Calculated results with some random noise added

approximate HSE06 hybrid DFT run on m-hafnium oxide, nitrogen-on-oxygen substitution next to a tantalum-on-hafnium substitution finished: binding energy Eb (N_O[2+] + Ta_Hf[+] → (N_O-Ta_Hf)[3+], positive means attraction) = -0.33 eV
approximate r2SCAN meta-GGA run on Si3N4 (P63/m), Ag migration by the interstitial mechanism, β-phase, charge 0, unpaired electrons: 1 finished: migration energy (Em) parallel to [0 0 1] = 0.11 eV
approximate HSE06 hybrid DFT run on hafnon (hafnium silicate), yttrium-on-hafnium substitution next to an oxygen monovacancy finished: binding energy Eb (Y_Hf[-] + V_O[0] → (Y_Hf-V_O)[-], positive means attraction) = 0.31 eV
approximate HSE06 hybrid DFT run on carbon (C) (Fd-3m), substitutional beryllium next to the carbon self-interstitial (remark: Be_C–C_i(+2) has rearranged away from the named sites; Be_C–C_i(0) has rearranged away from the named sites) finished: (2+/0) CTL above the VBM = 2.68 eV